Task: estimate the ML-r2SCAN+rVV10 result for amorphous Hf75Cu25 oxynitride with 53% N (remark: a learned potential made the glass).
Answer: tensile modulus 149 GPa

Task: estimate the ML-r2SCAN+rVV10 with HSE06 band edges result for a hexagonal WS<sub>2</sub>(0001)/orthorhombic Si<sub>2</sub>N<sub>2</sub>O(110) junction.
Answer: valence band offset ΔE<sub>v</sub> (positive if lower in Si<sub>2</sub>N<sub>2</sub>O) 1.5 eV

Q: What does ML-GW (G0W0@r2SCAN) give for Cs2MgS2 [Fd-3m]?
A: The predicted energy gap is 4.4 eV.

Q: What does an ML model of the study of adsorption in HSE06 (starting from r2SCAN's structures) give for the Be<sub>2</sub>Ca<sub>2</sub>HfO<sub>6</sub> (0001) surface [R-3m, no. 166]?
A: The E<sub>ads</sub> of OH (HSE06) is 2.1 eV.

Q: What does ML-DFT-r2SCAN give for the HfGe<sub>2</sub>–ZnO(10-10) interface?
A: The specific interfacial energy is -2.0 J/m^2.

Q: What does ML-DFT-PBEsol give for Co3GaGe2 [P6/mmm]?
A: The electrical resistivity at 300 K is 13 uOhm cm.

Task: estimate the ML-r2SCAN+rVV10 result for ZrTl3 [I4/mmm].
Answer: bulk modulus B 73 GPa

Q: What does ML-DFT-r2SCAN give for the dilute limit of Al doping in Ru [P6<sub>3</sub>/mmc, no. 194]?
A: The solution energy E<sub>sol</sub> (elemental solute reference) is -0.6 eV.

Task: estimate the ML-RPBE result for the Cd<sub>2</sub>P<sub>4</sub>SiSn (102) surface [I-42m, no. 121].
Answer: RPBE adsorption energy of H -0.4 eV

Q: What does ML-DFT-r2SCAN give for Be<sub>7</sub>CuTi [I4<sub>1</sub>md, no. 109]?
A: The bulk modulus B is 141 GPa.

Q: What does ML-DFT-r2SCAN give for Ba<sub>28</sub>Cu<sub>4</sub>Mg<sub>7</sub>Rh<sub>8</sub>Y [P3m1, no. 156]?
A: The elastic shear modulus is 7 GPa.

Task: estimate the ML-r2SCAN+rVV10 with HSE06 band edges result for cubic Co<sub>2</sub>MnSi(111)/tetragonal CdAs<sub>2</sub>(100) (remark: this method failed a lab check).
Answer: Φ<sub>Bn</sub> 0.1 eV